Estimates, from a fitted model

For each compound: ML-estimated E_g [eV]; ML-estimated bulk modulus [GPa]
Tl3Cu2H5SN4Cl = 1.93 31.5
Tl2SnAs1.96P0.04S6 = 1.72 24.1
DyKSe2 = 3.09 39.9
Rb2RuCl6 = 1.71 14.6
Mg0.33Zn0.67Ga2O4 = 4.64 191
AgAlMg2S4 = 3.52 64
HoSeBO2 = 3.38 53
I5Ta = 1.34 11.2
Ga0.87Sb1.13Te0.15 = 0.61 53
O15P5RbSr2 = 7.73 48.1
GaP4Se8 = 1.93 21.7
BaCsS4Sb = 2.74 18.4
O66Yb = 3.10 6.6
Fe0.9Ga0.1Cl3 = 2.26 16.7
CsSbSe6Sn2 = 1.58 19.1
Al1.12Ga0.88O3 = 6.47 224
AgAsFeSe3 = 1.00 38.2
Eu0.25Sr0.75P2 = 1.12 45.2
HfS5 = 1.53 25.0
MnNb2S6 = 1.07 49.4
Ag2Ga2Te3Se = 1.33 43.7
Al0.4In1.6Se3 = 2.03 33.5
HfIn3K15Se14 = 2.53 19.3
Ni0.8Fe0.2O = 3.43 186
Fe2InO12P3 = 2.65 89
AuCr6Hg3Pr3Se18 = 0.72 70
Pr3Nb0.15Ir0.85O7 = 0.67 136
RuSV = 0.26 173
Li2Mn2Nb2O11 = 1.95 112
BaLi2O2 = 5.15 71
KNd2RbS6Si = 3.22 30.8
Tl2SnAs1.9Bi0.1S6 = 1.64 24.9